Estimates, from a fitted model

Columns: ML-estimated melting temperature [kelvins]; ML-estimated thermal conductivity [W/(m K)]; ML-estimated shear modulus [GPa]; ML-estimated volume per atom [Å³]; ML-estimated Debye temperature [K]
Pt7Pd3 = 1900 61 63 14.94 253
Nd3CI5 = 1200 0.84 12.2 35.7 148
Cd3SbCl3 = 810 0.74 11.7 28.7 166
Sc17S15 = 2300 30.2 59 17.65 467
InCl3 (P63/m) = 670 1.70 7.4 26.8 163
PbTe3N4 = 680 3.16 15.3 21.0 169
LiF0.2Cl0.8 (Fm-3m) = 900 2.90 24.0 15.30 444
TlGaHgTe3 = 820 0.411 13.1 30.9 130
La3Si2 = 1700 1.28 29.9 28.3 237
Ti5C2 = 2200 15.8 82 13.66 554
CoPRu2 = 1600 17.7 101 12.29 381
cubic zirconium monogermanide (ZrGe) (Fm-3m) = 2300 18.5 73 18.83 409
Yb5Gd3O12 = 2500 3.90 67 14.27 387
LuV2 = 1500 10.5 28.2 18.45 207
Ba4Si20B3 = 1400 9.3 49.2 18.91 442
Lu0.4Y0.6Cl3 = 1100 1.57 10.3 30.7 188
TbK3I6 = 900 0.60 5.7 44.4 116
Ag2InCuSe6 = 840 0.53 15.3 23.7 174
PrRb3Br6 = 970 0.59 6.2 40.1 126
TiV8 = 2000 15.9 43.6 14.18 377
OsI4 = 620 1.04 8.1 35.8 108
Tl3Yb = 1000 36.7 15.0 26.4 124
cubic mercury(II) hydride (HgH2) (Fm-3m) = 310 3.08 7.7 14.85 134
strontium phosphide (Sr3P2) = 1800 1.77 21.4 30.5 264